Surrogate-model predictions

Pm-3m Sc3InN(100) on P42/mnm RuO2(110) by surrogate r2SCAN+rVV10 => work of separation 5.12 J/m^2